Surrogate-model predictions

Compound	Symmetry	Case	Method	Result
monoclinic HfO2	P21/c	nearest-neighbour configuration of the Nb_Hf substitutional defect and one F atom in an interstitial position	ML-predicted HSE06	energy released by the reaction Nb_Hf(+1) + F_i(0) → Nb_Hf–F_i(+1) -0.02 eV
baddeleyite (ZrO2)	-	Y on Zr's site next to interstitial Cl	surrogate HSE06	binding energy (positive if they attract) (Y_Zr(0) + Cl_i(+2) → Y_Zr–Cl_i(+2)) 0.89 eV
α-Al2O3	-	I_O-H_i pair	surrogate HSE06	binding energy for I_O(-1) + H_i(-1) → I_O–H_i(-2) 0.2 eV
α-quartz SiO2	-	interstitial F next to interstitial O	ML-estimated HSE06	binding energy (positive if they attract) (F_i(-1) + O_i(0) → F_i–O_i(-1)) 0.91 eV
4H-SiC	P63mc	K on C's site next to Si on C's site	estimated HSE06	binding energy (positive if they attract) (K_C(-2) + Si_C(0) → K_C–Si_C(-2)) 0.43 eV